Surrogate-model predictions for materials that may not exist.

We ran ML-r²SCAN on Zr₄GaCu₃ (space group Pmmm) and found that its Drude plasma frequency is 3.3 eV.
We ran ML-r²SCAN on LaMg₂Zn₂Ge₂ (space group R3̄m) and found that its Drude plasma frequency is 4.1 eV.